Estimates for ideal, clean interfaces

ML-r2SCAN+rVV10 gives hexagonal Co (0001) deposited on cubic BAs (111)A (remark: this method failed a lab check: work of separation) a work of separation of 3.1 J/m².
ML-r2SCAN+rVV10 gives trigonal Sb₂Te (0001) deposited on tetragonal Sr₂ZnN₂ (001) (remark: this method failed a lab check: work of separation) a work of separation of 0.5 J/m².
ML-r2SCAN+rVV10 predicts that monoclinic Pd₇Se₂ (001) deposited on fcc Au (110) has a work of separation of 2.5 J/m².
ML-r2SCAN+rVV10 gives SiO₂ (110) [I-42d] deposited on tetragonal BaWO₄ (101) a work of separation of 1.4 J/m².
ML-r2SCAN+rVV10 gives P-62m Pd2Ge(11-21) on I4/mcm Ta5Ge3(110) a work of separation of 3.7 J/m².
ML-r2SCAN+rVV10 gives fcc Cu (110) deposited on monoclinic ZrSe₃ (001) (remark: this method failed a lab check: work of separation) a work of separation of 1.3 J/m².
ML-r2SCAN+rVV10 predicts that fluorite ThO₂ (110) deposited on fluorite CaF₂ (110) has a work of separation of 2 J/m².
ML-r2SCAN+rVV10 gives cubic Yb (100) deposited on orthorhombic Bi₂SiO₅ (100) (remark: this method failed a lab check: work of separation) a work of separation of 2.7 J/m².
ML-r2SCAN+rVV10 gives cubic V₃Ge (100) deposited on tetragonal Ti₅Si₄ (101) a work of separation of 3.9 J/m².
ML-r2SCAN+rVV10 gives tetragonal CuAu (110) deposited on orthorhombic ZrPtGe (001) a work of separation of 3.1 J/m².
ML-r2SCAN+rVV10 gives R-3m RbSmS2(0001) on P-3m1 CaMg2Sb2(10-11) a work of separation of 0.2 J/m².
ML-r2SCAN+rVV10 predicts that a film of Ce (111) on YPO₄ (100) (remark: this method failed a lab check: a work of adhesion's change between two substrates) has a work of separation of 1.3 J/m².
ML-r2SCAN+rVV10 gives tetragonal Mo₅Si₃ (100) deposited on cubic YZn (100) a work of separation of 3.5 J/m².
ML-r2SCAN+rVV10 predicts that bcc Li (110) deposited on orthorhombic Ba₂ZnAs₂ (010) (remark: this method failed a lab check: work of separation) has a work of separation of 0.6 J/m².
ML-r2SCAN+rVV10 gives hexagonal WS₂ (0001) deposited on cubic GaAs (111)A a work of separation of 0.4 J/m².
ML-r2SCAN+rVV10 gives orthorhombic CsO (011) deposited on cubic RbI (100) a work of separation of 0.2 J/m².